Machine-learning estimates, not calculations

formula, functional, remark, interfacial work of separation [J m-2]
monoclinic MnPS3(001) covered by orthorhombic Ti3B4(001), estimated r²SCAN+rVV10, this method failed a lab check: work of separation, 2.13